{"formula": "Pd3Se2", "sg": "Cmcm", "xc": "ML-r²SCAN", "predicted electronic band gap [eV]": 0.00}
{"formula": "CrMnNi6", "sg": "P4/mmm", "xc": "ML-LDA", "bulk modulus B [GPa]": 237}
{"formula": "Os2AlZn2", "sg": "I4/mmm", "xc": "ML-vdW-DF-cx", "predicted electronic band gap [eV]": 0.00}
{"formula": "BeInGaS4", "sg": "I-42m", "xc": "ML-r2SCAN, averaged at 300 K, over all directions", "direction-averaged hole mass [m_e]": 1.03}
{"formula": "(11-1) K3Sr5InSb2As3 surface", "sg": "C2/c", "case": "from the bulk band edges", "xc": "ML-HSE", "ionization potential (IP) [eV]": 2.93}
{"formula": "Mo4Tc", "sg": "R-3m", "xc": "ML-r²SCAN", "shear modulus [GPa]": 124}
{"formula": "Cd6SnWS8", "sg": "F-43m", "case": "Cd and Sn on each other's sites, charge: 0", "xc": "ML-r²SCAN", "swap energy ΔE_swap for two nearby atoms [eV]": -0.28}
{"formula": "(101) Ce2NiSb4 surface", "sg": "P-4m2", "xc": "ML-r2SCAN+rVV10", "surface energy γ [J/m²]": 1.04}
{"formula": "ScGeSe3", "sg": "R-3", "xc": "ML-r²SCAN", "heat of formation [eV atom⁻¹]": -1.13}
{"formula": "(010) Sc6Cu5Ga surface", "sg": "Cmmm", "xc": "ML-RPBE", "adsorption energy of atomic carbon at the GGA-RPBE level [eV]": 1.34}
{"formula": "Fm-3m SrCl2(111) on I4/mmm Ba2SnO4(001)", "xc": "ML-r2SCAN+rVV10 with HSE06 band edges", "VBO (SrCl2 relative to Ba2SnO4) [eV]": -2.44}
{"formula": "amorphous Hf53La34Pb9Ge4 oxide", "xc": "ML-r2SCAN+rVV10", "remark": "a learned potential made the glass", "dens. [g/cc]": 7.98}
{"formula": "MnZnTe4 bilayer", "xc": "ML-r2SCAN+rVV10", "remark": "this method failed a lab check", "interfacial work of separation [J/m²]": 0.417}
{"formula": "Sc7GaPRu3", "sg": "P42/mcm", "xc": "ML-HSE", "predicted electronic band gap [eV]": 0.00}
{"formula": "BaYCrB2Rh5", "sg": "P2/m", "xc": "ML-r²SCAN", "shear modulus [GPa]": 66}
{"formula": "Cu3Au(111) coating on α-silicon nitride-type silicon nitride (10−10)", "xc": "ML-r2SCAN+rVV10", "remark": "this method failed a lab check", "ideal work of separation (W_sep) [J/m²]": 1.82}